Estimated by a model fitted to DFT

Zirconium replacing yttrium paired with magnesium replacing yttrium in bixbyite Y$_2$O$_3$ was studied in ML-HSE06 (remark: shallow levels aren't counted), where its trap level E$_t$ − E$_v$ (0/-) equals 5.36 eV. Scandium replacing aluminum paired with magnesium replacing aluminum in AlN was studied in ML-estimated HSE06 (remark: shallow levels aren't counted), where its trap level E$_t$ − E$_v$ (0/-) equals 0.72 eV.